Estimated by a model fitted to DFT

Within ML-r2SCAN+rVV10, the niobium (110) (Im-3m)/BaMoO3 (110) (Pm-3m) interface is found to have a W_sep of 2.61 J m-2.
Within ML-r2SCAN+rVV10, Pm-3m ScAl3(110) on Im-3m Ta(110) is found to have a W_sep of 3.53 J m-2.